## Bi8 O15 Se5 Sn3 Zr1 [P-1, no. 2], Pb incorporated on the Bi sublattice (Pb_Bi)
ML-DD-RSH-CAM results
remark: further charges may be stable
trap depth E_c − E_t (0/-): 1.83 eV

## As1 La1 Se1 Zn1 [P4/nmm, no. 129], La-site vacancy (V_La)
ML-HSE results
remark: further charges may be stable
trap depth E_c − E_t (0/-): 0.59 eV